Neural-network predictions for real and hypothetical materials (not simulated directly):

Calculations on XeCO3F in P21/c with ML-r2SCAN+rVV10 yield an electron effective mass m* of 2.7 mₑ.
With ML-DFT (r2SCAN), we obtain for As(PO4)2 in Pnma an electron effective mass m* of 2.0 mₑ.
Calculations on C18H20N2Se2 in P-1 with ML-r2SCAN+rVV10 yield an electron effective mass m* of 3 mₑ.
With ML-DFT (r2SCAN), we obtain for RuCrF6 in P-31c an electron effective mass m* of 14 mₑ.
Calculations on C9H15NO3 in P2_1 with ML-r2SCAN+rVV10 yield an electron effective mass m* of 7 mₑ.
Calculations on CrAgSiO4 in Imma with ML-DFT (r2SCAN) yield an electron effective mass m* of 0.7 mₑ.
With ML-DFT (r2SCAN), we obtain for BaAlCH in Pmmn an electron effective mass m* of 0.5 mₑ.
With ML-r2SCAN+rVV10, we obtain for PaKCl6 in C2/m an electron effective mass m* of 26 mₑ.
With ML-HSE06 with spin-orbit coupling where it matters, over all directions, we obtain for CsTlSbF5 in Cmcm an electron effective mass m* of 0.9 mₑ.
With ML-DFT (r2SCAN), we obtain for SrZrV2O8 in C2/m an electron effective mass m* of 1.4 mₑ.
Calculations on Y2SiCl2 in R-3m with ML-r2SCAN+rVV10 yield an electron effective mass m* of 0.4 mₑ.
Calculations on CaBaSe2 in Pmc2_1 with ML-r2SCAN+rVV10 yield an electron effective mass m* of 0.5 mₑ.
Calculations on K2GeCl4 in Cmmm with ML-r2SCAN+rVV10 yield an electron effective mass m* of 0.9 mₑ.
With ML-r2SCAN+rVV10, we obtain for Cd3Cs2Cl8 in C2/m an electron effective mass m* of 0.5 mₑ.
With ML-r2SCAN, without spin-orbit coupling, over all directions, we obtain for TiAuNaO4 in P2_1/c an electron effective mass m* of 1.6 mₑ.
Calculations on Ca3SbAs in C2/m with ML-r2SCAN+rVV10 yield an electron effective mass m* of 0.8 mₑ.